Surrogate-model predictions

Calculations on P-4m2 CdZnTe2(112) [zincblende (110)] covered by P4_2/nmc zirconia(100) with ML-r2SCAN+rVV10 yield a work of separation of 0.66 J/m².
Calculations on Fd-3m NdMg2(111) on Pm-3m Ti3InN(111) with ML-r2SCAN+rVV10 yield a work of separation of 2.73 J/m².
Calculations on Im-3m K(111) on I4/mcm Cr5B3(112) with ML-r2SCAN+rVV10 yield a work of separation of 1.53 J/m².
With ML-r2SCAN+rVV10, we obtain for Fd-3m HfMo2(111) on Im-3m W(110) a work of separation of 6.13 J/m².
With ML-r2SCAN+rVV10, we obtain for Fd-3m LaPt2(111) covered by Pm-3m HfIr3(111) a work of separation of 4.18 J/m².
With ML-r2SCAN+rVV10, we obtain for P6422 TaSi2(10-11) on P63/mmc MnSb(10-11) a work of separation of 2.45 J/m².
Calculations on Fdd2 Y3Ge5(010) covered by Pnma titanium monosilicide (001) with ML-r2SCAN+rVV10 yield a work of separation of 1.76 J/m².
With ML-r2SCAN+rVV10, we obtain for Zn(0001) on PtSi(210) (MnP structure) (remark: this method has passed no lab check, and failed one on pairs that react) a work of separation of 1.72 J/m².
With ML-r2SCAN+rVV10, we obtain for NiAl(110) on Nb-ended NbB2(0001) (aluminium diboride structure) (remark: this method has passed no lab check, and failed one on pairs that react) a work of separation of 4.45 J/m².
Calculations on F-43m boron arsenide (110) covered by Pnma Ca3AsN(100) with ML-r2SCAN+rVV10 yield a work of separation of 0.74 J/m².
Calculations on Pm-3m trinickel silicide (110) covered by Fm-3m Co2MnSn(111) with ML-r2SCAN+rVV10 yield a work of separation of 4.82 J/m².
Calculations on P6_3/mmc SrCuAs(0001) covered by I4/mmm tungsten disilicide (101) with ML-r2SCAN+rVV10 (remark: this method failed a lab check: work of separation) yield a work of separation of 1.23 J/m².